Estimates, from a fitted model

Columns: ML-estimated C33 [GPa]; ML-estimated melting temperature T_m [K]
tetragonal YMn2B2N [I4/mmm, No. 139] is 285 1895
Ce$_3$Al$_{15}$Ru$_4$ is 202 1697
PSe$_4$Tb is 63 1204
Zn$_8$PdS$_6$Se$_4$ is 105 1399
Ca$_{0.035}$Hf$_{0.006}$Zr$_{0.0291}$Al$_{0.93}$As is 111 1655
Hf$_5$Si$_3$ [P6$_3$/mcm, #193] is 273 2777
EuSbO$_4$ is 237 1839
Te$_{0.04}$In$_{0.96}$ is 57 435